A fitted model's guesses for real and hypothetical materials

When Cs2SrTeSe (space group P-1) is calculated with ML-r2SCAN+rVV10, the m_h* is 5.4 m₀.